Learned estimates of DFT results

ML-r²SCAN predicts that amorphous SiO2/HfO2 with an oxide layer of 50% B and 50% W, at 3.6×10¹⁴ cations/cm² (remark: a learned potential made the glass; this method failed a lab check; the HfO2 is largely crystalline) has a gate threshold voltage shift of -0.211 V.
ML-r²SCAN gives the a-SiO$_2$/a-HfO$_2$ interface with Mo–Yb oxide interlayer (cation ratio 75:25) (remark: a learned potential made the glass; this method failed a lab check; the HfO2 is largely crystalline) a gate threshold voltage shift of -0.181 V.
ML-r²SCAN predicts that amorphous SiO2/HfO2 with an oxide layer of 50% Ce and 50% Pa (remark: a learned potential made the glass; this method failed a lab check; the HfO2 is largely crystalline) has a gate threshold voltage shift of -0.417 V.
ML-r²SCAN gives the a-SiO$_2$/a-HfO$_2$ interface with Pr–Te oxide interlayer (cation ratio 50:50) (remark: a learned potential made the glass; this method failed a lab check; the HfO2 is largely crystalline) a gate threshold voltage shift of -0.595 V.
ML-r²SCAN gives the a-SiO$_2$/a-HfO$_2$ interface with Mg–V oxide interlayer (cation ratio 50:50) (remark: a learned potential made the glass; this method failed a lab check; the HfO2 is largely crystalline) a gate threshold voltage shift of -0.202 V.
ML-r²SCAN predicts that the a-SiO$_2$/a-HfO$_2$ interface with Mo–Sm oxide interlayer (cation ratio 75:25) (remark: a learned potential made the glass; this method failed a lab check; the HfO2 is largely crystalline) has a gate threshold voltage shift of -0.301 V.
ML-r²SCAN predicts that the a-SiO$_2$/a-HfO$_2$ interface with Pb–Ge oxide interlayer (cation ratio 75:25) (remark: a learned potential made the glass; this method failed a lab check; the HfO2 is largely crystalline) has a gate threshold voltage shift of -0.790 V.
ML-r²SCAN predicts that the a-SiO$_2$/a-HfO$_2$ interface with Po–Ti oxide interlayer (cation ratio 50:50) (remark: a learned potential made the glass; this method failed a lab check; the HfO2 is largely crystalline) has a gate threshold voltage shift of -0.741 V.
ML-r²SCAN predicts that amorphous SiO2/HfO2 with an oxide layer of 75% Ti and 25% Sm (remark: a learned potential made the glass; this method failed a lab check; the HfO2 is largely crystalline) has a gate threshold voltage shift of -0.159 V.
ML-r²SCAN gives amorphous SiO2/HfO2 with an oxide layer of 50% Mo and 50% Y (remark: a learned potential made the glass; this method failed a lab check; the HfO2 is largely crystalline) a gate threshold voltage shift of -0.257 V.
ML-r²SCAN predicts that the a-SiO$_2$/a-HfO$_2$ interface with Ta–Zr oxide interlayer (cation ratio 50:50) (remark: a learned potential made the glass; this method failed a lab check; the HfO2 is largely crystalline) has a gate threshold voltage shift of -0.116 V.
ML-r²SCAN gives the a-SiO$_2$/a-HfO$_2$ interface with W–Sn oxide interlayer (cation ratio 50:50) (remark: a learned potential made the glass; this method failed a lab check; the HfO2 is largely crystalline) a gate threshold voltage shift of -0.201 V.
ML-r²SCAN predicts that amorphous SiO2/HfO2 with an oxide layer of 75% Al and 25% Pb (remark: a learned potential made the glass; this method failed a lab check; the HfO2 is largely crystalline) has a gate threshold voltage shift of -0.209 V.
ML-r²SCAN predicts that the a-SiO$_2$/a-HfO$_2$ interface with Tl–Nb oxide interlayer (cation ratio 75:25) (remark: a learned potential made the glass; this method failed a lab check; the HfO2 is largely crystalline) has a gate threshold voltage shift of -0.978 V.
ML-r²SCAN predicts that the a-SiO$_2$/a-HfO$_2$ interface with B–Sr oxide interlayer (cation ratio 50:50) (remark: a learned potential made the glass; this method failed a lab check; the HfO2 is largely crystalline) has a gate threshold voltage shift of -0.783 V.
ML-r²SCAN predicts that the a-SiO$_2$/a-HfO$_2$ interface with Ca–Sn oxide interlayer (cation ratio 75:25) (remark: a learned potential made the glass; this method failed a lab check; the HfO2 is largely crystalline) has a gate threshold voltage shift of -0.691 V.
ML-r²SCAN predicts that a-SiO$_2$/RbO_x/a-HfO$_2$ (remark: a learned potential made the glass; this method failed a lab check; the HfO2 is largely crystalline) has a gate threshold voltage shift of -2.192 V.
ML-r²SCAN predicts that the a-SiO$_2$/a-HfO$_2$ interface with TmO_x interlayer (Tm dose 10.9×10¹⁴ cm⁻²) (remark: a learned potential made the glass; this method failed a lab check; the HfO2 is largely crystalline) has a gate threshold voltage shift of -0.244 V.
ML-r²SCAN gives a-SiO$_2$/WO_x/a-HfO$_2$ (remark: a learned potential made the glass; this method failed a lab check; the HfO2 is largely crystalline) a gate threshold voltage shift of -0.222 V.
ML-r²SCAN predicts that the a-SiO$_2$/a-HfO$_2$ interface with Ti–Ba oxide interlayer (cation ratio 75:25) (remark: a learned potential made the glass; this method failed a lab check; the HfO2 is largely crystalline) has a gate threshold voltage shift of -0.495 V.
ML-r²SCAN gives the a-SiO$_2$/a-HfO$_2$ interface with Ge–Sc oxide interlayer (cation ratio 50:50) (remark: a learned potential made the glass; this method failed a lab check; the HfO2 is largely crystalline) a gate threshold voltage shift of -0.090 V.
ML-r²SCAN predicts that the a-SiO$_2$/a-HfO$_2$ interface with Rb–Al oxide interlayer (cation ratio 75:25) (remark: a learned potential made the glass; this method failed a lab check; the HfO2 is largely crystalline) has a gate threshold voltage shift of -1.631 V.
ML-r²SCAN predicts that amorphous SiO2/HfO2 with an oxide layer of 50% Dy and 50% Li (remark: a learned potential made the glass; this method failed a lab check; the HfO2 is largely crystalline) has a gate threshold voltage shift of -0.677 V.
ML-r²SCAN predicts that amorphous SiO2/HfO2 with an oxide layer of 50% Ge and 50% Yb (remark: a learned potential made the glass; this method failed a lab check; the HfO2 is largely crystalline) has a gate threshold voltage shift of -0.124 V.